Neural-network predictions (not first-principles results):

La$_{2}$AlRhO$_{6}$ (P2$_{1}$/c, no. 14), (0 1 0) surface, from the bulk band edges
functional: ML-HSE06
IP: 5.95 eV

ZnFe$_{2}$GeN$_{4}$ (I$\bar{4}$, no. 82), (3 1 2) surface, from the bulk band edges
functional: ML-HSE06
IP: 6.16 eV

BaTiO$_{3}$ (I4/mcm, no. 140), (1 0 1) surface, from the bulk band edges
functional: ML-HSE06
IP: 6.49 eV

Sr5Sn2P6 (Pbam), (100) surface, from the bulk band edges
functional: ML-r²SCAN+rVV10
IP: 2.94 eV